Surrogate-model predictions

ML-HSE06 hybrid DFT predicts that a pair made of W substituting for Hf and C substituting for O (W_Hf–C_O) in polar orthorhombic hafnium(IV) oxide (#29) (remark: shallow levels aren't counted) has a (8−/6−) thermodynamic transition level below the conduction band edge of 0.06 eV. estimated HSE06 hybrid DFT predicts that N on O's site next to interstitial Mn in wurtzite ZnO (P63mc) has an association energy for neutral pair from neutral constituents (positive means attraction) of 1.89 eV. surrogate HSE06 hybrid DFT gives C on Al's site next to interstitial Be in theta-Al2O3 (C2/m) an association energy for Fermi level at the conduction band minimum (positive means attraction) of 3.28 eV. ML-HSE06 hybrid DFT gives Sb on Ge's site next to interstitial Li in diamond-cubic Ge (Fd-3m) (remark: shallow levels aren't counted) a (0/2+) thermodynamic transition level above the valence band edge of 0.64 eV. ML-estimated HSE06 hybrid DFT gives a pair made of a N vacancy and Be substituting for Si (V_N–Be_Si) in sinoite (disilicon dinitride oxide) (remark: shallow levels aren't counted) a (3−/2−) thermodynamic transition level above the valence band edge of 5.7 eV. ML-predicted HSE06 hybrid DFT predicts that a pair made of Hf substituting for Si and B substituting for Si (Hf_Si–B_Si) in α-quartz silicon(IV) oxide has an association energy for B_Si (q = -1) + Hf_Si (q = 0) → (B_Si–Hf_Si) (q = -1) (positive means attraction) of 0.31 eV. ML-HSE06 hybrid DFT predicts that a pair made of an interstitial Ni atom and Lu substituting for Sr (Niᵢ–Lu_Sr) in tetragonal strontium titanium trioxide (remark: shallow levels aren't counted) has a (1+/2+) thermodynamic transition level above the valence band edge of 2.94 eV. ML-HSE06 hybrid DFT gives C on N's site next to Ta on Si's site in β-Si3N4 (P63/m) (remark: shallow levels aren't counted) a (1+/2+) thermodynamic transition level above the valence band edge of 0.44 eV.